Surrogate-model predictions

formula & space group & system & method & remark & result \\
\hline
Cu2O & Pn-3m & vacant Cu site immediately neighbouring one Br atom in place of a host O atom & surrogate HSE06 & shallow levels aren't counted & transition level above valence band (0/-1) 1.88 eV \\
wurtzite GaN & - & 1NN complex of the Ni-on-Ga substitution with substitutional Ti on the Ga site & ML-estimated HSE06 & - & binding energy for E_F pinned at the valence band's top -0.15 eV \\
beta-Ga2O3 & C2/m & substitutional Al on the Ga site and P at a site normally held by O side by side & ML-HSE06 & shallow levels aren't counted & location of ε(+1/-1) above the valence band edge 2.65 eV \\
TiN & Fm-3m & Sn_N with a neighbouring V_N, rock-salt & ML-r2SCAN & - & kinetic barrier to long-range diffusion 4.01 eV \\
cubic GaSb & - & Ga on Sb's site next to Sr on Ga's site & ML-HSE06 & - & binding energy (positive if they attract) (Fermi level at the conduction band's bottom) -0.38 eV \\
2H-WS2 & P63/mmc & one H atom in an interstitial position and an interstitial Co atom on neighbouring sites & surrogate HSE06 & - & reaction energy gain for Co_i(+1) + H_i(-1) → Co_i–H_i(0) 1.2 eV \\
w-AlN & - & C at an interstitial site in the first coordination shell of the O_N substitutional defect & surrogate HSE06 & shallow levels aren't counted & +3/+2 thermodynamic level (from VBM) 0.85 eV \\
zinc-blende GaP & F-43m & 1NN complex of the Li-on-Ga substitution with substitutional Be on the Ga site & ML-estimated HSE06 & - & complex binding energy with E_F at the valence band's top 0.38 eV \\
rutile GeO2 & - & tellurium in place of one oxygen atom beside phosphorus in place of one oxygen atom & ML-predicted HSE06 & shallow levels aren't counted & thermodynamic charge transition level (+5/+3) from the valence band 0.8 eV \\
hexagonal La2O3 & - & complex of a Cl atom at an interstitial site and interstitial Cu & estimated HSE06 & shallow levels aren't counted & distance of the 0/-2 level below the conduction band 0.66 eV \\
InGaZnO4 & P2/m & nearest-neighbour configuration of one Ga atom in place of a host Zn atom and the Ga vacancy, an ordered alloy & ML-predicted HSE06 & - & binding energy (positive if they attract) (between neutral defects) 1.75 eV \\
SiC & - & interstitially diffusing P in the +1 charge state, 3C & ML-r2SCAN & - & energy barrier for diffusion (excluding formation) 1.86 eV \\